interface of In0.125Al0.8125Ga0.0625As0.875Sb0.125 with AlAs0.5625Sb0.4375 grown on In0.25Ga0.75As(110) | ML-HSE06 with spin–orbit coupling | estimated band gap of AlAs0.5625Sb0.4375 1.27 eV
Fm-3m NaCl(100) on Fd-3m ZrW2(100) | ML-r²SCAN+rVV10 | shortest film–substrate distance 2.68 Å